Estimates, from a fitted model

Columns: ML-estimated Debye temperature [K]; ML-estimated formation enthalpy [eV/atom]
ErTi2Ge2 (space group I4/mmm) | 351, -0.77